Estimates, from a fitted model

compound | ML-estimated fundamental band gap [eV]
Cu₁.₉₅Zn₁.₁Sn₀.₉₆Se₃.₈O₀.₂ = 1.0
Gd₂Tl₃Sb₃P₆O₂₁ = 3.4
Zn₀.₈₉Cd₀.₁₁S = 3.4
Zn₂SiSnAs₄ = 1.3
K₂PdSe₂ = 1.5
AgCd4As3 (R-3m) = 0.44
PrNdO₃ = 4.6
MgZn₂Sb₂ = 0.30
Ba3Zn10Bi2Se8S8 = 1.9
Li2TiZnSe4 = 1.8
O₀.₉₈Mn₀.₀₂ = 3.0
Cs₀.₈₅Rb₀.₁₅ = 3.3
LaSe₀.₂S₁.₈ = 2.3
As₀.₆P₀.₄RhO₄ (P4₂/mnm) = 2.1
Ag₀.₉₈Tl₀.₀₂BiS₂ = 0.9
BaSc₀.₉Pd₀.₁AgSe₃ = 1.5